# Learned estimates of DFT results for materials that may not exist

P4₂/nmc HfO₂(101) with a P-3m1 Ni₂In₃(10-10) overlayer by ML-r2SCAN+rVV10 with HSE06 band edges (remark: this method failed a lab check) -> electron barrier 2.22 eV
Pnma BaSi₂O₅(100) with a P4/mbm YB₄(100) overlayer by ML-r2SCAN+rVV10 with HSE06 band edges (remark: this method failed a lab check) -> electron barrier 1.62 eV
P4₂/mnm SnO₂(101) with a P6₃/mmc Hf(0001) overlayer by ML-r2SCAN+rVV10 with HSE06 band edges (remark: this method failed a lab check) -> electron barrier -0.39 eV
Im-3m Mo(110) on C2/m Y2Si2O7(110) by ML-r2SCAN+rVV10 with HSE06 band edges (remark: this method failed a lab check) -> electron barrier 1.82 eV
Fd-3m C(110) with a Fm-3m Rh(111) overlayer by ML-r2SCAN+rVV10 with HSE06 band edges (remark: this method failed a lab check) -> electron barrier 4.22 eV
I4/mmm SnF₄(001) with a Fm-3m TiC(100) overlayer by ML-r2SCAN+rVV10 with HSE06 band edges (remark: this method failed a lab check) -> electron barrier -0.01 eV
Pa-3 RuTe₂(111) with a P4/mmm NbRu(111) overlayer by ML-r2SCAN+rVV10 with HSE06 band edges (remark: this method failed a lab check) -> electron barrier -0.42 eV
P-3m1 MgI₂(0001) with a Pm-3m CoGa(111) overlayer by ML-r2SCAN+rVV10 with HSE06 band edges (remark: this method failed a lab check) -> electron barrier 0.91 eV
P6₃mc GaN(11-20) with a Fm-3m Au(111) overlayer by ML-r2SCAN+rVV10 with HSE06 band edges (remark: this method failed a lab check) -> electron barrier 1.31 eV
F-43m AlSb(110) with a C2/m Ni₃Sn₄(100) overlayer by ML-r2SCAN+rVV10 with HSE06 band edges (remark: this method failed a lab check) -> electron barrier 1.05 eV
I-42d AgAlTe₂(110) with a Fm-3m Al(100) overlayer by ML-r2SCAN+rVV10 with HSE06 band edges (remark: this method failed a lab check) -> electron barrier 0.95 eV
P-43m Cu₃VS₄(100) with a Fm-3m Ir(100) overlayer by ML-r2SCAN+rVV10 with HSE06 band edges (remark: this method failed a lab check) -> electron barrier 0.78 eV
Fm-3m K₂Te(111) with a Pm-3m NbIr₃(110) overlayer by ML-r2SCAN+rVV10 with HSE06 band edges (remark: this method failed a lab check) -> electron barrier 0.20 eV
I4/mmm BaO₂(001) with a Pa-3 CuS₂(100) overlayer, coincidence cell 2 by ML-r2SCAN+rVV10 with HSE06 band edges (remark: this method failed a lab check) -> electron barrier 3.05 eV
I4/mmm Sr₂ZnN₂(001) with a Fm-3m Ni(100) overlayer by ML-r2SCAN+rVV10 with HSE06 band edges (remark: this method failed a lab check) -> electron barrier 0.99 eV
R-3c InF₃(0001) with a Pm-3m TbHg(100) overlayer by ML-r2SCAN+rVV10 with HSE06 band edges (remark: this method failed a lab check; 4f levels left out) -> electron barrier -0.07 eV